Estimates for ideal, clean interfaces

Crystal  Functional  Remark  Result
I-42d AgGaSe2(103) on C2/m Ga2O3(100)  estimated r2SCAN+rVV10  -  separation work 0.32 J/m²
Cmmm Nb5B6(010) on Pm-3n Nb3Pt(100)  estimated r2SCAN+rVV10  -  separation work 4.75 J/m²
cubic ScPd₃ (100)/trigonal Ta₂C (0001) stack  estimated r2SCAN+rVV10  -  separation work 4.92 J/m²
rhombohedral BiAlO₃ (11-20)/orthorhombic LiB₃O₅ (100) stack  estimated r2SCAN+rVV10  -  separation work 1.77 J/m²
delafossite PtCoO₂ (0001)/cubic GaAs (100) stack  estimated r2SCAN+rVV10  this method failed a lab check: work of separation  separation work 4.09 J/m²
Fd-3m LiGa(100) on P42/nmc ZrO2(100)  estimated r2SCAN+rVV10  this method failed a lab check: work of separation  separation work 1.21 J/m²
1T-PtTe₂ (0001)/cubic Co₂MnGa (111) stack  estimated r2SCAN+rVV10  -  separation work 2.35 J/m²
I-42d CdSnAs2(100) on F-43m InAs(100)  estimated r2SCAN+rVV10  -  separation work 1.4 J/m²
monoclinic TaSb₂ (10-1)/tetragonal Nb₃Si₂ (110) stack  estimated r2SCAN+rVV10  -  separation work 3.16 J/m²
cubic TmAu (110)/tetragonal CaMoO₄ (001) stack  estimated r2SCAN+rVV10  this method failed a lab check: work of separation  separation work 1.58 J/m²
hexagonal Hf₃Al₃C₅ (0001)/rhombohedral B₁₃C₂ (01-12) stack  estimated r2SCAN+rVV10  -  separation work 3.45 J/m²
tetragonal NiSi₃P₄ (100)/rock-salt KI (100) stack  estimated r2SCAN+rVV10  -  separation work 0.32 J/m²
hexagonal Hf (0001)/tetragonal SnO₂ (100) stack  estimated r2SCAN+rVV10  this method failed a lab check: work of separation  separation work 5.62 J/m²
oP₁₀-CrB₄ (101)/hexagonal CuAlO₂ (10-10) stack  estimated r2SCAN+rVV10  this method failed a lab check: work of separation  separation work 1.13 J/m²
cubic SrS (100)/hexagonal BeO (10-10) stack  estimated r2SCAN+rVV10  -  separation work 1.14 J/m²
hexagonal Ti₂AlC (0001)/hexagonal Nb₄AlC₃ (0001) stack  estimated r2SCAN+rVV10  -  separation work 4.97 J/m²
P6/mmm HfB2(10-11) on Pmn21 Te2SO7(010)  estimated r2SCAN+rVV10  this method failed a lab check: work of separation  separation work 0.85 J/m²
Pt (001)/TaN (11−20) (ε-TaN type) stack  estimated r2SCAN+rVV10  this method has passed no lab check, and failed one on pairs that react  ideal work of separation (W_sep) 2.48 J/m²
Ca (111)/B-terminated rhombohedral MoB2-structured MoB₂ (0001) stack  estimated r2SCAN+rVV10  this method has passed no lab check, and failed one on pairs that react  ideal work of separation (W_sep) 3.25 J/m²
hexagonal Ru₂B₃ (10-10)/fcc Cu (111) stack  estimated r2SCAN+rVV10  -  separation work 3.65 J/m²
A15 Nb₃Au (100)/orthorhombic Sr₂Si (001) stack  estimated r2SCAN+rVV10  this method failed a lab check: work of separation  separation work 1.97 J/m²
I41/amd Mo2N(100) on I4/mmm TiAl3(112)  estimated r2SCAN+rVV10  -  separation work 3.24 J/m²
antifluorite Ir₂P (111)/rhombohedral PdCoO₂ (01-12) stack  estimated r2SCAN+rVV10  -  separation work 2.16 J/m²
I4/m Ta4N5(100) on P63/mmc ScTe(10-10)  estimated r2SCAN+rVV10  -  separation work 1.62 J/m²
rhombohedral KPrS₂ (10-14)/trigonal BaMg₂Bi₂ (0001) stack  estimated r2SCAN+rVV10  -  separation work 0.66 J/m²
cubic HoTe (100)/half-Heusler LiAlGe (110) stack  estimated r2SCAN+rVV10  this method failed a lab check: work of separation  separation work 0.95 J/m²
Ni (001)/MnP-structured NiSi (111) stack  estimated r2SCAN+rVV10  this method has passed no lab check, and failed one on pairs that react  ideal work of separation (W_sep) 4.38 J/m²
Na (110)/rock salt-structured NbC (001) stack  estimated r2SCAN+rVV10  this method has passed no lab check, and failed one on pairs that react  ideal work of separation (W_sep) 0.93 J/m²
hexagonal PdTe (10-10)/orthorhombic Ag₂SeO₄ (011) stack  estimated r2SCAN+rVV10  this method failed a lab check: work of separation  separation work 0.7 J/m²
Pm-3n Cr3Si(100) on I4/mmm Pa(101)  estimated r2SCAN+rVV10  -  separation work 4.41 J/m²
Rh(111) on CeO2(110) (fluorite structure)  estimated r2SCAN+rVV10  this method failed a lab check: a work of adhesion's change between two substrates  ideal work of separation (W_sep) 1.64 J/m²
Fd-3m LiGa(100) on P63/mmc BaAgP(10-10)  estimated r2SCAN+rVV10  this method failed a lab check: work of separation  separation work 1.17 J/m²